A fitted model's guesses for known or invented materials.

crystal  space group  case  theory  remark  result
Pd(111)/orthorhombic perovskite-structured LaInO3(001)  -  -  ML-r²SCAN+rVV10 with HSE06 band edges  -  electron barrier 2.1 eV
Li4Mg3In4Sn2N10  C2/c  -  an ML model of an optimally tuned hybrid with spin-orbit coupling  -  predicted band gap 1.9 eV
HfGe2(010) (Cmcm) contact to RbF(100) (Fm-3m)  -  -  ML-r²SCAN+rVV10 with HSE06 band edges  this method failed a lab check  electron barrier 0.8 eV
thortveitite-type Cd2V2O7  -  -  ML-PBE0  -  predicted band gap 4.9 eV
C10H18I2O4Sn  C2/c  -  ML-r²SCAN+rVV10  -  mean electron mass 4 electron masses
a-SiO2/a-HfO2 (oxide layer: 75% Ge + 25% Ti)  -  -  ML-DFT-r2SCAN  a learned potential made the glass; this method failed a lab check; the HfO2 is largely crystalline  threshold shift -0.07 V
Bi  C2/m  dilute solid solution of palladium  ML-r²SCAN+rVV10  -  heat of solution from its element 0.2 eV
TlGa3O6  Pna21  -  ML-DFT-r2SCAN  -  energy of formation -1.7 eV per atom
1L-Sb2Te3 supported on CoSi2(110)  -  -  ML-r²SCAN+rVV10  -  unrelaxed work of separation 1.2 J/m²
Sr3ZnAl4O10  Pca21  -  ML-DFT-r2SCAN  -  static permittivity 9
KSnTaSe5  Pbam  at 300 kelvin  ML-r²SCAN+rVV10  -  isotopically pure lattice thermal conductivity 0.8 W/(m K)
BeSiPtS3O  P1  Pt vacancy, in the growth that favours it most  ML-r²SCAN with HSE06 band edges  further charges may be stable  formation energy with Fermi level in mid gap 1.8 eV
orthorhombic CuNb2O6  -  single Cu ↔ Nb site swap, charge: 0  ML-DFT-r2SCAN  -  energy to exchange two nearby atoms 1.4 eV
Be2InO4  C2/m  -  ML-DFT-r2SCAN  -  shear modulus 73 GPa
LiNdSe2 (0001) surface  R-3m  from the bulk band edges  ML-DFT-r2SCAN  4f levels left out  ionization potential 4.8 eV
La8Sb7O24 (0001) surface  P-3m1  -  ML-DFT-r2SCAN  -  surface energy 0.3 J/m²